Approximate values from a learned model for materials that may not exist:

ML-r2SCAN run on a-Fe-B-Si (28 at.% B and 17 at.% Si, balance Fe) (remark: a learned potential made the glass; the modulus is about 15% above a fully relaxed glass's) finished: E-modulus = 203 GPa